Surrogate-model predictions

hexagonal Co(101̄0) deposited on TiO₂(101) (I4₁/amd); ML-estimated r2SCAN+rVV10 (remark: this method failed a lab check: work of separation); work of separation: 1.3 J/m²
Mo₃Ge(100) deposited on CuSe₂(010); ML-estimated r2SCAN+rVV10; work of separation: 3 J/m²
PaIr₃(110) deposited on tetragonal PbTiO₃(100); ML-estimated r2SCAN+rVV10 (remark: this method failed a lab check: work of separation); work of separation: 2.2 J/m²
PtSn₂(111) deposited on Cu₂SnS₃(010); ML-estimated r2SCAN+rVV10 (remark: this method failed a lab check: work of separation); work of separation: 0.9 J/m²
P6/mmm AlB2(10-11) on Fm-3m TiC(100); ML-estimated r2SCAN+rVV10; work of separation: 2.5 J/m²
Ni₃P(110) deposited on AuSn₄(010); ML-estimated r2SCAN+rVV10; work of separation: 1.6 J/m²
Pnma Ir2Si(010) on Pnnm In4Te3(010); ML-estimated r2SCAN+rVV10 (remark: this method failed a lab check: work of separation); work of separation: 1.1 J/m²
YbIn(111) deposited on PtIn₂(111); ML-estimated r2SCAN+rVV10; work of separation: 1.9 J/m²